Approximate values from a learned model (not simulated directly):

Formula  Symmetry  Theory  Predicted E_g^dir [eV]
BaRu(SbO4)2  P-3  ML-DFT (r2SCAN)  0.4
Co6CsCu8O18ScV  No. 3  ML-r2SCAN+U  1.1
CsUBr6  R-3  ML-hybrid DFT (HSE06)  2.9
Sr4Bi2O9  P321  ML-hybrid DFT (HSE06)  3.0
La3O6Y  No. 52  ML-r2SCAN+rVV10  3.9
S6SbScY2  No. 14  ML-hybrid DFT (HSE06)  2.2
Ba5Cu2O12Rh2  No. 1  ML-r2SCAN+U  0.4
C18H19FO2  P21  ML-r2SCAN+rVV10  3.5
Cs3La2Te6Y  No. 12  ML-r2SCAN+rVV10  2.2
Cl12HfMo6S14  No. 164  ML-DFT (r2SCAN)  2.1
Ca5CuO6  No. 12  ML-r2SCAN+U  1.7
BGe  No. 164  ML-DFT (r2SCAN)  0.9
Ag3Al6KNa2Te12  No. 64  ML-r2SCAN+rVV10  1.8
MnAu3(ClO3)6  P-1  ML-hybrid DFT (HSE06)  2.2
Bi2S5Si  No. 14  ML-r2SCAN+rVV10  2.1
S2O5Cl2  Fmm2  ML-r2SCANh  5.9
Cd2NbO6Sc  No. 163  ML-HSEsol  4.3
CsH6LiZn2  No. 15  ML-DFT (r2SCAN)  4.1
C7H5LaO7Ta  No. 2  ML-r2SCAN+rVV10  3.3
BiKO2  No. 166  ML-r2SCAN+rVV10  2.3
CsSnF5  P4/mmm  ML-hybrid DFT (HSE06)  7.0
LiMn4NaO8  No. 62  ML-GW (G₀W₀@HSE06)  2.5
IrBi6O12  P-4m2  ML-hybrid DFT (HSE06)  1.3
BBaNO  No. 2  ML-hybrid DFT (HSE06)  4.2
SrGa2O4  C2  ML-hybrid DFT (HSE06)  4.8
MoO6U  No. 148  ML-r2SCAN+U  2.3
Ge6SiO8  P42/nmc  ML-hybrid DFT (HSE06)  3.2
Cs8O3Cl2  C2/m  ML-r2SCAN+rVV10  1.4
HfK9Mo24Se32Tl3Zr3  No. 2  ML-r2SCANh  1.2
Mg3BeSe4  Pmn21  ML-DFT (r2SCAN)  3.6
As4Ga4MnSe  No. 8  ML-hybrid DFT (HSE06)  1.5
AlBi6O13Sb  No. 59  ML-hybrid DFT (HSE06)  3.3